Estimates, from a fitted model

# ML-estimated enthalpy of formation [eV per atom]; ML-estimated bulk modulus [GPa]; ML-estimated volume per atom V₀ [Å³]
TlGa5O8 is -2.1 122 12.47
Ge3Sb2O6 is -1.5 39.1 16.51
Co(BrO3)2 (P21, no. 4) is -0.27 23.0 14.79
Hf5Si3 is -0.8 146 18.22
La7Co3Pt8 is -0.9 104 21.4
TlCu3Se2 is -0.22 43.0 19.68
Al8FeBi8O25 is -2.3 121 12.10
ScV5 is 0.02 125 15.55
H2SeO3 is -0.9 20.9 11.10
CdPtO3 is -1.0 190 11.66
phosphorus(V) chloride (PCl5) (Pbcm, no. 57) is -0.75 7.7 28.0
Ti2CoNi is -0.40 153 13.54
Co5Au3 is 0.09 164 13.46
BeTiTeO6 (P-31c, no. 163) is -2.3 162 10.42
Ag2PdBr4 (Cmce, no. 64) is -0.48 22.1 26.8
FeC2 (Fm-3m) is 0.37 245 8.01
GdTmO3 is -3.9 151 14.01
Ga6H10S9C10 is -0.15 13.1 15.84
SiNiO3 is -2.4 141 10.12
NbNiO4 is -2.2 176 11.11
Mo3N4 is -0.44 308 10.25
GdCuO2 is -2.6 118 16.08
Tb0.15Nd0.85CoO2.985 (Pnma, no. 62) is -2.6 182 10.85
CeIn4 is -0.42 59 26.2